Estimated by a model fitted to DFT

Q: What does ML-estimated HSE06 give for a Ta atom occupying a Zr site next to Ti on the Zr site in monoclinic ZrO2?
A: The binding energy at E_F = the conduction band's bottom is 0.06 eV.

Q: What does ML-estimated HSE06 give for a defect pair of a vanadium-for-silicon substitution and a cobalt-for-germanium substitution in zinc-blende Si0.5Ge0.5 in F-43m (alloy in an ordered configuration)?
A: The binding energy E_b (positive means attraction) for (Co(Ge)–vanadium(Si))⁻¹ from Co(Ge)⁰ + vanadium(Si)⁻¹ is 0.6 eV.

Q: What does surrogate HSE06 give for the Fe_Al-Be_i complex in w-AlN (remark: shallow levels aren't counted)?
A: The +1/-1 level relative to the VBM is 4.49 eV.

Task: estimate the surrogate r2SCAN result for the -2 state of C(i) in β-Si3N4.
Answer: diffusion barrier 1.01 eV

Q: What does surrogate HSE06 give for a single Mo atom replacing Hf adjacent to F on the O sublattice in polar orthorhombic HfO2 (remark: shallow levels aren't counted)?
A: The transition level below conduction band (-3/-4) is 0.48 eV.

Q: What does surrogate HSE06 give for the nearest-neighbour configuration of a single Hf atom replacing Ga and C occupying one N site in wurtzite GaN?
A: The energy lowering upon pairing, C_N(-1) + Hf_Ga(+1) → C_N–Hf_Ga(0) is 0.5 eV.

Task: estimate the ML-r2SCAN result for the Mo interstitial, q = +3 in GaP (zinc-blende).
Answer: activation energy for migration 1.84 eV

Task: estimate the ML-estimated HSE06 result for a nearest-neighbor pair of molybdenum in place of one gallium atom and arsenic replacing a gallium atom in zinc-blende GaAs (remark: shallow levels aren't counted).
Answer: 0/-1 level relative to the VBM 1.18 eV

Q: What does ML-estimated HSE06 give for a H_i interstitial beside substitutional beryllium on the silicon sublattice in alpha-quartz SiO2 in P3221?
A: The binding energy (positive if they attract) (between neutral defects) is 6.05 eV.

Q: What does surrogate HSE06 give for Ga substituting for Si immediately neighbouring Se on the C sublattice in 3C-SiC?
A: The equilibrium binding energy at the valence band's top is 1.06 eV.

Task: estimate the ML-estimated HSE06 result for a single Sc atom replacing Sr and substitutional I on the O site on neighbouring sites in tetragonal SrTiO3 in I4/mcm.
Answer: charge-neutral pair binding energy 0.27 eV

Task: estimate the estimated r2SCAN result for the 0 state of W_Al with a neighbouring V_Al in Al2O3 (corundum).
Answer: migration barrier 2.95 eV